# Values estimated by a neural network (not calculations)

At the ML-DFT-HSE06 level, fluorine replacing tellurium in Ga2TeS2 (I4_1md) (remark: further charges may be stable) shows a transition level above valence band (+1/0) of 1.40 eV. At the ML-r2SCAN with HSE06 band edges level, S on P's site in NaP (P212121) (remark: further charges may be stable) shows a transition level above valence band (+1/0) of 0.63 eV. According to ML-DFT-HSE06, chlorine replacing oxygen in copper indium oxide (R-3m) (remark: further charges may be stable) has a transition level above valence band (+1/0) of 1.58 eV. According to ML-DFT-HSE06, the boron vacancy in cesium tetrafluoroborate (Pnma) (remark: further charges may be stable) has a transition level above valence band (+1/0) of 2.48 eV.